{"compound": "B33Co31Fe27Zr9 amorphous alloy", "method": "ML-DFT (r2SCAN)", "remark": "a learned potential made the glass", "ΔE_form [eV/atom]": -0.1}